Rough figures, taken from calculations and perturbed at random

## baddeleyite-type hafnium dioxide, N atom occupying an O lattice site adjacent to a N atom occupying an O lattice site
approximate HSE results
complex binding energy for (N_O–N_O)³⁺ from N_O⁺ + N_O²⁺ (> 0 is attractive): 3.64 eV